crystal, space group, method, predicted blueshift of the absorption onset from the bandgap [eV]
orthorhombic PH₃BH₃, Cmc2₁, ML-r2SCAN+rVV10 shifted to the HSE06 gap, 0.258
SrScCuSeS2, Cmcm, ML-r2SCAN shifted to the HSE06 gap, 0.573
rhombohedral sodium iridium bromide (NaIrBr₆), R3̄, ML-r2SCAN shifted to the HSE06 gap, 0.050
tetragonal CrMnSeO₆, P4₂nm, ML-r2SCAN+U shifted to the HSE06 gap, 0.222